Calculated results with some random noise added

approximate HSE06 run on theta-Al2O3, nearest-neighbour configuration of Ga substituting for Al and one H atom in an interstitial position finished: complex binding energy for total charge -1 = 0.26 eV